Machine-learning estimates for possibly hypothetical materials (not first-principles results)

crystal; symmetry; system; functional; remark; result
Li3VSe4; P-43m, No. 215; -; ML-r2SCAN meta-GGA; -; average LTC at 300 K excluding isotope scattering, from r2SCAN Boltzmann transport calculations 1.42 W/(m·K)
V2RhCu; P4/mmm; -; ML-r2SCAN meta-GGA; -; enthalpy of formation -0.18 eV/atom
ordered FeGe0.2Si0.8; R-3m, No. 166; -; ML-r2SCAN meta-GGA; -; shear modulus 128 GPa
AlYSiON glass (19.4 at.% Al, 10.7 at.% Y, 9.5 at.% Si, 52.5 at.% O and 7.8 at.% N); -; -; ML-r2SCAN+rVV10; a learned potential made the glass; gravimetric density 3.63 g/cc
Ta2NbSe2S4; Cmcm, No. 63; -; ML-r2SCAN meta-GGA; -; plasma frequency 1.81 eV
PtSe; Pnma, No. 62; one platinum and one selenium atom with their lattice sites swapped, charge: 0; ML-r2SCAN+rVV10; -; E_f (close antisite pair) 2.79 eV
MgBaO2; P42/mmc; (112) surface; ML-r2SCAN+U; -; surface energy 0.77 J/m²
Rb2CuVBr6; P-3m1, No. 164; -; ML-HSE06 hybrid DFT; -; predicted E_gap 1.10 eV